ML-r2SCAN gives Ba$_4$Mg$_2$S$_4$Sc$_2$Te$_5$ [Pm] (300 K) a lattice thermal conductivity κ$_l$ in the absence of isotopic disorder of 1.4 W/m·K.
ML-r2SCAN predicts that GaMg$_2$N$_4$Ta [Pmn2$_1$] (300 K) has a lattice thermal conductivity κ$_l$ in the absence of isotopic disorder of 50 W/m·K.